Estimates, from a fitted model

Columns: ML-estimated Debye temperature Θ_D [K]; ML-estimated linear thermal expansion coefficient [10⁻⁶/K]; ML-estimated volume per atom [Å³]; ML-estimated bulk modulus [GPa]
MnRhO3: 484 7.2 10.09 210
ScAlSe3: 238 11 24.9 36
N3NbScTa: 618 7.6 10.70 300
LaCr3Nb4O12: 521 8 11.50 180
CsCe2Fe2: 117 20 33.5 19
LuGeTe: 239 13 24.5 68
Na3MoTe3: 158 29 30.2 18
NdGa2Au2: 214 15 19.87 100
NaEuS2O9: 347 14 12.74 52
Sm1.8La1.2Ni1.89Sn7: 250 14 23.8 76
GdGaPt: 212 13 19.65 110
Ga2Na5S5: 274 24 22.3 29
LaPd3P: 226 13 17.81 120
Cu0.79Ca0.21: 294 18 15.80 80
MgNdTe: 226 14 28.2 49
K2Ti2Sb2O: 194 21 24.3 40
CrMnCuGeNi: 336 13 13.06 120
LaNi2Ge0.61P1.39: 386 15 16.14 110
Pt0.95Pd0.05S2: 247 9 18.28 49
SiP3: 445 10 16.79 65
Nb3Au0.13Pt0.87: 308 7.3 17.22 230
LiPt2Ge: 217 14 13.65 180
AlNbPd2: 216 12 15.24 170
Sr2CuTe0.98W0.02O6: 388 11 12.47 130